zinc beryllium sulfide Zn$_3$BeS$_4$ (No. 215), 300 K
functional: ML-r²SCAN
κ$_L$ (isotopically pure): 21.6 W/m-K

In$_{0.875}$Al$_{0.125}$As$_{0.875}$Sb$_{0.125}$/GaSb heterojunction on a (001) GaSb substrate
functional: ML-HSE06 + spin-orbit coupling
remark: this method failed a lab check
conduction band offset E$_c$(GaSb) − E$_c$(In$_{0.875}$Al$_{0.125}$As$_{0.875}$Sb$_{0.125}$): 0.73 eV

a-Hf$_{0.63}$Al$_{0.37}$O$_{0.591}$N$_{0.816}$
functional: ML-r²SCAN+rVV10
remark: a learned potential made the glass
Young's modulus of elasticity: 171 GPa

calcium beryllium fluoride CaBeF$_4$ (No. 140), (101) face, from the bulk band edges
functional: ML-r²SCAN
ionization energy: 9.03 eV

strontium yttrium oxide Sr$_2$Y$_2$O$_5$ (No. 166)
functional: ML-r²SCAN
electronic dielectric constant: 3.71

Na-Ga compound Na$_3$Ga$_5$ (No. 63)
functional: ML-r²SCAN
intrinsic resistivity at 300 K: 39.7 μΩ-cm

rubidium indium hydride Rb$_3$InH$_4$ (No. 139)
functional: ML-r²SCAN+rVV10
effective mass of electrons: 0.53 mₑ

Y-Cu-In compound Y$_2$CuIn (No. 225)
functional: ML-r²SCAN
modulus of rigidity (G): 33.0 GPa